Q: What does ML-DFT (PBEsol) give for the (151) surface of Al5Ga in Cmmm?
A: The work function is 4.2 eV.

Task: estimate the ML-r2SCAN meta-GGA result for In₂CdGeAs₄ in I4̄2m.
Answer: hole mass 0.4 m_e

Q: What does ML-HSE06 on a learned potential's paths give for Al vacancy migration in Al₄As₃P in P4̄3m (ion charge: 3, path: the easiest)?
A: The migration barrier is 1.8 eV.

Q: What does ML-r2SCAN meta-GGA give for paired Sn-on-P and P-on-Sn antisites in SnAgP₁₄ in Pnma (charge: 0)?
A: The energy to exchange two nearby atoms is 0.9 eV.

Q: What does ML-r2SCAN meta-GGA give for crystalline Ti on amorphous ZrO2 with 7 O/nm² between them (remark: a learned potential made the glass)?
A: The unrelaxed work of separation is 4.1 J/m².

Task: estimate the ML-HSE06 hybrid DFT result for the (210) surface of Al3GaSb4 in P-43m (from the bulk band edges).
Answer: ionization potential 4.9 eV

Q: What does ML-r²SCAN with HSE06 band edges give for a native Mo interstitial (Moᵢ) in strontium molybdate(VI) in P2/c (remark: further charges may be stable)?
A: The transition level above valence band (+1/0) is 3.5 eV.

Q: What does ML-r2SCAN meta-GGA give for a Pd₁₉BiMn₆Ca₂(011) slab in Pmmn?
A: The surface energy is 1.4 J/m².

Q: What does ML-r²SCAN+rVV10 give for non-crystalline As₀.₅Ge₀.₂₈La₀.₂₂ (remark: a learned potential made the glass)?
A: The density is 5.7 g/cm³.

Task: estimate the ML-HSE06 with spin–orbit coupling result for In0.5625Al0.4375As0.9375Sb0.0625/In0.8125Al0.1875P on In0.75Al0.25As(001) (remark: this method failed a lab check).
Answer: hole barrier from the first layer into the second 0.3 eV

Q: What does ML-r²SCAN+rVV10 give for PaBa₂P₃ in C2/m?
A: The mean electron effective mass is 0.5 electron masses.

Q: What does ML-r2SCAN meta-GGA give for the VRh₃/SiGe(001) contact?
A: The interface energy is -0.7 J/m².

Task: estimate the ML-r²SCAN+rVV10 result for non-crystalline Ta₀.₄₂Al₀.₄₁Zr₀.₁₇O₂ (remark: a learned potential made the glass).
Answer: Young's modulus 118 GPa

Q: What does ML-r2SCAN meta-GGA give for Al₂Au₅La in Immm?
A: The predicted band gap is 0.0 eV.

Q: What does ML-r²SCAN+rVV10 with HSE06 band edges give for the P4/nmm lanthanum oxyfluoride (100)/I4/mmm terbium oxytelluride (102) interface (remark: 4f levels left out)?
A: The valence offset (film less substrate) is -3.2 eV.

Q: What does ML-r²SCANh give for MgPo₂O₅ in Pbcn?
A: The electronic permittivity is 4.7.